Y on amorphous ZrO2 with 4.5 O/nm² between them
functional: ML-DFT-r2SCAN
remark: a learned potential made the glass; this method failed a lab check
effective work function: 3.49 eV

Ta4Nb3Sn in P4/mmm
functional: ML-DFT-r2SCAN
shear modulus: 55 GPa

As2O5 in P41212, Cr on As's site
functional: ML-DFT-HSE06
remark: further charges may be stable
transition level above valence band (0/-1): 2.58 eV

Si₀.₅₇La₀.₃₈Ti₀.₀₅O₁.₅₀₃N₀.₂₀₅ glass
functional: ML-DFT-r2SCAN
remark: a learned potential made the glass
formation energy: -3.03 eV/atom